Compound; Symmetry; Theory; Result
Ca₅CuGa₂; I4/mcm, no. 140; ML-DFT (r2SCAN); spin polarisation at the Fermi level 5 %
Ta₂VW₅; Pm, no. 6; ML-DFT (r2SCAN); Θ_D 327 K